- Na3Ca2La2NbCr2O12 [P-4b2]: ML-r²SCAN+U (remark: without LO-TO splitting) highest optical phonon frequency at Γ 778 cm-1
- MgBeZnCdTe2Se2 [#2]: ML-r²SCANh (remark: without LO-TO splitting) highest optical phonon frequency at Γ 450 cm-1
- Sb2S3 [#166]: ML-r²SCAN+rVV10 (remark: without LO-TO splitting) highest optical phonon frequency at Γ 290 cm-1
- YScAl2Cr4Se6S6 [P-1]: ML-r2SCAN (remark: without LO-TO splitting) highest optical phonon frequency at Γ 414 cm-1